# Approximate values from a learned model

Calculations on the (101) surface of Na2AgPSe4 (I-4) with ML-BEEF-vdW, on RPBE's structures yield a BEEF-vdW hydrogen adsorption energy E_ads of 0.75 eV.

With ML-r2SCAN+rVV10, we obtain for Pd(111) on TaN-ended Ta2N(−12−11) (ε-Fe2N structure) (remark: this method failed a lab check) a work of separation (WoS) of 4.59 J m⁻².